Surrogate-model predictions

## monoclinic HfO2, Ti_Hf substitutional defect immediately neighbouring the Hf interstitial
ML-predicted HSE06 results
binding energy for Ti_Hf(-1) + Hf_i(-1) → Ti_Hf–Hf_i(-2): 1.17 eV

## wurtzite GaN, V_N-V_N pair
estimated HSE06 results
energy released by the reaction v_N(+1) + v_N(+3) → v_N–v_N(+4): -0.88 eV

## 4H-SiC, S substituting for C paired with a single F atom replacing C at nearest-neighbour distance
ML-HSE06 results
binding energy (positive if they attract) (F_C(0) + S_C(0) → F_C–S_C(0)): 1.71 eV

## monoclinic ZrO2, interstitial O atom as a nearest neighbour of substitutional F on the O site
ML-estimated HSE06 results
remark: shallow levels aren't counted
ε(+2/+1) − E_V: 0.73 eV